According to ML-r2SCAN+rVV10 with HSE06 band edges, a cubic BaSnO3 (100)/trigonal GeO2 (10-10) stack has a valence offset (film less substrate) of 1.23 eV. At the ML-r2SCAN+rVV10 level, amorphous Si62Al16Y12Zr10 oxide (remark: a learned potential made the glass) shows a Young's modulus of 80 GPa. According to ML-r2SCAN+rVV10, bilayer Ta2NiS6 (remark: this method failed a lab check) has a work of separation of 0.328 J/m². According to ML-DFT-r2SCAN, the interface between C49-TiSi2 and Ga2AsSb (110) has an interface energy of 1.01 J/m². At the ML-r2SCAN with HSE06 band edges level, the interface between Pd2B and Si (100), with segregated Pt (remark: this method failed a lab check) shows an electron barrier of 0.65 eV. According to ML-r2SCAN with HSE06's shift, amorphous Hf61Ta39 oxynitride with 32% N (remark: a learned potential made the glass; this method failed a lab check) has an estimated Tauc gap of 3.45 eV. According to ML-DFT-r2SCAN, crystalline CdRh on amorphous HfSiO4 with 2 O/nm² between them (remark: a learned potential made the glass; this method failed a lab check) has an effective work function of 5.29 eV. According to ML-DFT-r2SCAN, AlV5CrFe2Si3 (space group C2/m) has a bulk modulus of 210 GPa. According to ML-DFT-PBEsol, Y3NiPt2Zn3 (space group Pmn21) has an estimated band gap of 0.00 eV. At the ML-DFT-r2SCAN level, Ba9ZrZnAs2At6O12 (space group P-1, No. 2) shows a formation energy of -2.43 eV per atom. At the ML-r2SCAN+rVV10 level, K8BaPb3Cl16 (space group P1, No. 1) shows a shear modulus of 8.5 GPa. At the ML-DFT-r2SCAN level, VAsP (space group C2/m, No. 12) shows a bulk modulus of 143 GPa. At the ML-DFT-r2SCAN level, a (11-20)-oriented Li8Cu6Sb2Pb3 surface (space group P31m, No. 157) shows a surface energy of 0.67 J/m². According to ML-r2SCAN+rVV10, Cu5S4 (space group R3m, No. 160) has an estimated band gap of 0.00 eV. At the ML-r2SCAN with HSE06 band edges level, a substitutional phosphorus impurity at the sulfur site (PS) in RbPt2S3 (space group R-3m, No. 166) (at the defect's most favorable μ limit) (remark: further charges may be stable) shows a formation energy with Fermi level in mid gap of 1.29 eV. According to ML-DFT-r2SCAN, NaTi2SbO6 (space group R3) has an electronic permittivity by r2SCAN of 5.36. At the ML-r2SCAN+rVV10 with HSE06 band edges level, R3m MoS2(0001) on R-3m RbDyS2(11-20) (remark: 4f levels left out) shows a valence offset (film less substrate) of -0.05 eV. According to ML-r2SCAN+rVV10 with HSE06 band edges, a vacant iodine site (VI) in NaErTe2Se6I4 (space group Pmn2_1, No. 31) (at the defect's most favorable μ limit) (remark: further charges may be stable) has a formation energy with Fermi level in mid gap of 1.01 eV. According to ML-r2SCAN+rVV10 with HSE06 band edges, the MoTe2 monolayer/TaS2 interface (remark: this method failed a lab check) has an electron barrier of 1.43 eV. At the ML-DFT-r2SCAN level, Br dissolved in Ag at 500 K shows a free energy of segregation to grain boundaries of -0.55 eV. According to ML-r2SCAN+rVV10 with HSE06 band edges, Cmcm NiB(110) on Fm-3m MgO(100) (remark: this method failed a lab check) has an electron barrier of 3.35 eV. At the ML-DFT-PBEsol level, Ag2TiIn (space group C2/m, No. 12) shows an estimated band gap of 0.00 eV. At the ML-r2SCAN+rVV10 with HSE06 band edges level, a tetragonal La2Pd2O5 (110)/cubic ScPtSb (100) stack shows a valence offset (film less substrate) of -2.27 eV. According to ML-r2SCAN+rVV10, B2 ErMg (111) on fcc Rh (111) (remark: this method failed a lab check) has a work of separation of 4.22 J/m². According to ML-r2SCAN+rVV10 with HSE06 band edges, P63/mmc Re(10-11) on I-43d Bi4Si3O12(110) (remark: this method failed a lab check) has an electron barrier of 2.22 eV. At the ML-DFT-r2SCAN level, Sc2NbRe5B2 (space group P4/mbm, No. 127) shows a bulk modulus of 258 GPa. At the ML-r2SCAN+rVV10 level, glassy Ge43P15Te30Se12 (remark: a learned potential made the glass) shows a Young's modulus of 32.2 GPa. At the ML-r2SCAN+rVV10 level, Fm-3m LaMg3(110) on Fm-3m Cu(111) (remark: this method failed a lab check) shows a work of separation of 2.56 J/m². At the ML-r2SCAN+rVV10 level, amorphous Ta68Bi27Ge5 oxide (remark: a learned potential made the glass) shows a formation energy of -2.63 eV/atom. According to ML-DFT-HSE06, Ba4Na2Sc2TaCl21 (space group Pc, No. 7) has an estimated band gap of 3.59 eV. At the ML-DFT-HSE06 level, Y5In2O2 (space group Imma) shows an estimated band gap of 0.00 eV. According to ML-DFT-r2SCAN, Ho3Al4Co14C2 (space group P6/mmm, No. 191) (remark: 4f levels left out) has an estimated band gap of 0.00 eV.